compound; symmetry; system; functional; ionization energy [eV]
LiCr7Te3S8; P21, #4; (100) surface plane, from the bulk band edges; ML-HSE; 5.6